1. Na3PS4 [P-421c], (101) surface, from the bulk band edges: ML-DFT-HSE06 valence band maximum below the vacuum level 5.0 eV
2. NaMg2SbTe4 (110) [I-42m]: ML-r2SCAN+rVV10 surface formation energy 0.3 J/m²